compound & space group & theory & remark & result \\
\hline
glassy Te0.76Bi0.18Ge0.06 & - & ML-r2SCAN+rVV10 & a learned potential made the glass & tensile modulus 20.7 GPa \\
C11H15B3O7 & P-1, no. 2 & ML-r2SCAN+rVV10 & - & effective mass of holes 7.0 m_e \\